A fitted model's guesses for materials that may not exist (not calculations).

| compound | space group | system | method | remark | result |
|---|---|---|---|---|---|
| cadmium hydroxybromide | Pnma | at 300 kelvin | ML-r²SCAN | - | lattice thermal conductivity κ_pure of isotopically pure material 1.6 W/m·K |
| SrxPb1−xHfO3 (x = 0.5)–BaxSr1−xHfO3 (x = 0.5) heterointerface, strained to LaGaO3 (001) | - | - | an ML model of a dielectric-dependent hybrid + spin-orbit coupling | this method failed a lab check | ΔEc (Ba0.5Sr0.5HfO3 relative to Sr0.5Pb0.5HfO3) 0.7 eV |
| Sc2In2Te3Se3 | R-3m | - | ML-optB86b-vdW | - | predicted energy gap 0.6 eV |
| TiTe on AlGaN2(10-10) | - | - | ML-r2SCAN with HSE06 band edges | this method failed a lab check | n-type Schottky barrier height 1.1 eV |
| Mn2VMg | Fm-3m | (100) surface | ML-r²SCAN | - | vacuum work function 3.5 eV |
| potassium hexachloroplumbate | P-3m1 | - | ML-r²SCAN | - | formation energy per atom -1.5 eV/atom |
| MnMoF5 | P1 | - | ML-r2SCAN+U and HSE06 | - | static dielectric constant 7 |
| Al2ZrI6 | R-3 | (01-12) surface | ML-r2SCAN+D4 | - | surface energy σ 0.1 J/m2 |
| ErBiS3 | Pnma | - | ML-r2SCAN+rVV10 | 4f levels left out | predicted energy gap 2.0 eV |
| Ce(001) on SrF2(111) (fluorite structure) | - | - | ML-r2SCAN+rVV10 with HSE06 band edges | - | n-type Schottky barrier height 1.8 eV |
| amorphous Sr–B (83 at.% Sr and 17 at.% B) | - | - | ML-r²SCAN | a learned potential made the glass | formation energy E_f 0.0 eV/atom |
| SrSc2Pd9 | R-3m | (10-11) surface | ML-RPBE | - | E_ads(O) from RPBE -0.4 eV |
| AlAs–In0.5Ga0.5As0.75P0.25 heterointerface, strained to GaAs (110) | - | - | ML-HSE06 + spin-orbit coupling | this method failed a lab check | ΔEc (In0.5Ga0.5As0.75P0.25 relative to AlAs) -0.3 eV |
| hexagonal InGaO3 (0001) on tetragonal CuGaSe2 (101) | - | - | ML-r2SCAN+rVV10 with HSE06 band edges | - | ΔEv (InGaO3 relative to CuGaSe2) -2.9 eV |
| Sc3HfIr4 | P4/mmm | neutral Sc vacancy defect (v_Sc), in the scandium-rich limit | ML-r²SCAN | - | ΔEf 3.3 eV |
| TaMnGe | P-62m | - | ML-r2SCAN, quasi-harmonic to first order | - | r2SCAN-calculated average linear thermal expansivity at T = 300 K 9 10⁻⁶/K |